{"compound": "bismuth scandium platinum oxide (Bi2ScPtO8)", "space_group": "P2/m", "method": "ML-r²SCAN+U", "formation enthalpy [eV atom⁻¹]": -1.53}
{"compound": "cobalt manganese oxide (CoMn2O6)", "space_group": "Cmce", "system": "(010) surface plane, from the bulk band edges", "method": "ML-r2SCAN", "ionization potential [eV]": 7.92}
{"compound": "As39Ge14Se47 glass", "method": "an ML model of a learned potential", "mass density (ρ) [g/cc]": 4.25}
{"compound": "Ni3Co2", "space_group": "I4/mmm", "system": "(103) surface", "method": "ML-r2SCAN", "surface energy γ [J m⁻²]": 2.51}
{"compound": "amorphous Si4Te96", "method": "ML-r²SCAN+rVV10", "remark": "a learned potential made the glass", "energy of formation ΔEf [eV atom⁻¹]": 0.12}
{"compound": "YAsTe", "space_group": "Pnma", "method": "ML-r²SCAN, averaged at 300 K", "⟨mh*⟩ [m0]": 0.38}
{"compound": "interface of indium phosphide with AlxGa1−xSb (x = 0.6875), coherently strained to (001)-oriented GaSb", "method": "ML-HSE06 + SOC", "remark": "this method failed a lab check", "barrier height for electrons going from InP to Al0.6875Ga0.3125Sb [eV]": 0.96}
{"compound": "Fe61B18Ga14Zn7 glass", "method": "ML-r2SCAN", "remark": "a learned potential made the glass; the modulus is about 15% above a fully relaxed glass's", "modulus of elasticity [GPa]": 142}
{"compound": "CuGaGeS4", "space_group": "I-4", "system": "titanium at the sulfur position", "method": "ML-r²SCAN with HSE06 band edges", "remark": "further charges may be stable", "transition level ε(0/1−) measured from the VBM [eV]": 1.80}
{"compound": "sodium mercury indium telluride (NaHg2InTe4)", "space_group": "I-42m", "system": "(001) surface plane", "method": "ML-r2SCAN", "energy of hydrogen adsorption with the regularized-restored SCAN (r²SCAN) functional [eV]": 1.20}
{"compound": "interface of AlxGa1−xAs (x = 0.375) with GaAs1−xPx (x = 0.5), coherently strained to (110)-oriented GaAs", "method": "ML-HSE06 + SOC", "remark": "this method failed a lab check", "barrier height for holes going from Al0.375Ga0.625As to GaAs0.5P0.5 [eV]": -0.05}
{"compound": "barium strontium lutetium oxide (Ba2Sr6Lu4O15)", "space_group": "Fmm2", "method": "ML-r²SCANh", "remark": "without LO-TO splitting", "ω_max(Γ) [cm^-1]": 684}
{"compound": "(110) BaSb2O4 surface", "space_group": "P42/mbc", "method": "ML-r²SCAN+U", "ionization potential [eV]": 5.15}
{"compound": "Zr4Si6H18Se6S5", "space_group": "P21", "method": "ML-r²SCAN and r²SCAN+rVV10", "εs": 7.2}
{"compound": "Sr5Ag2P4", "space_group": "P4/ncc", "system": "(101) surface", "method": "ML-RPBE", "nitrogen adsorption energy calculated with the RPBE functional [eV]": 0.56}
{"compound": "interface of β-AlxIn1−xGaO3 (x = 0.75) with β-(AlxGa1−x)2O3 (x = 0.625), coherently strained to (−201)-oriented β-Al0.5Ga1.5O3", "method": "an ML model of a dielectric-dependent hybrid + SOC", "remark": "this method failed a lab check", "barrier height for electrons going from β-Al0.75In0.25GaO3 to β-Al1.25Ga0.75O3 [eV]": 0.54}
{"compound": "Ba2Mg16Ag", "space_group": "R3m", "method": "ML-r2SCAN", "estimated electronic band gap [eV]": 0.00}
{"compound": "magnesium rhodium germanide (MgRhGe)", "space_group": "P4mm", "method": "ML-r2SCAN", "estimated electronic band gap [eV]": 0.00}
{"compound": "SrCaMnO4", "space_group": "I4mm", "method": "ML-r²SCAN+U", "remark": "without LO-TO splitting", "ω_max(Γ) [cm^-1]": 643}
{"compound": "As23Te64Se13 glass", "method": "ML-r²SCAN+D3", "remark": "a learned potential made the glass", "estimated gap without tail states [eV]": 1.00}
{"compound": "Ta", "space_group": "Im-3m", "system": "dilute Ti solute", "method": "ML-r2SCAN", "E_sol relative to the pure solute element [eV]": 0.30}
{"compound": "yttrium zinc titanium oxide (Y2ZnTiO6)", "space_group": "P21/c", "system": "niobium at the titanium position, in the growth regime where the defect forms most readily", "method": "ML-r²SCAN with HSE06 band edges", "remark": "further charges may be stable", "defect formation energy E^f for a mid-gap Fermi level [eV]": 0.14}
{"compound": "(100) YRuBN surface", "space_group": "P4/nmm", "method": "ML-r2SCAN", "workfunction [eV]": 3.38}
{"compound": "La7SbO12", "space_group": "P3121", "method": "ML-r2SCAN", "electronic contribution to the dielectric constant from r2SCAN": 4.32}
{"compound": "tetragonal dihafnium silicide (001)/tetragonal Nb5Te4(110)", "method": "ML-r²SCAN+rVV10", "remark": "this method failed a lab check", "work of separation (WoS) [J m⁻²]": 2.27}
{"compound": "(110) K6Al13Sb9P6 surface", "space_group": "I-42d", "method": "ML-r²SCAN+rVV10", "ionization potential [eV]": 4.29}
{"compound": "Sr2MnWO6", "space_group": "P21/c", "method": "ML-r²SCAN+U, with HSE06's ε∞", "εs": 25.1}
{"compound": "YPtSb", "space_group": "F-43m", "system": "Te on Sb's site", "method": "ML-DD-RSH-CAM", "remark": "further charges may be stable", "transition level ε(1+/0) measured from the VBM [eV]": 0.71}
{"compound": "(100) Si3N4 surface", "space_group": "I-43d", "method": "ML-r2SCAN", "surface energy γ [J m⁻²]": 3.05}
{"compound": "Zn2TeSe", "space_group": "P3m1", "system": "Al on Zn's site", "method": "ML-r²SCAN+rVV10 with HSE06 band edges", "remark": "further charges may be stable", "transition level ε(1+/0) measured from the VBM [eV]": 1.45}
{"compound": "lithium aluminum niobium nitride (LiAl2NbN4)", "space_group": "Pmn21", "method": "ML-r2SCAN", "effective mass of a hole (m*h) [m0]": 1.94}
{"compound": "vanadium indium copper sulfide (V3InCu4S10)", "space_group": "P4mm", "method": "ML-r2SCAN", "bulk modulus B0 [GPa]": 33.6}